Output of a DFT surrogate for materials that may not exist (not simulated directly):

[ML-r²SCAN] C12H16NiO2S8 [P-1, No. 2], (-211)-oriented surface: surface energy = 0.05 J/m²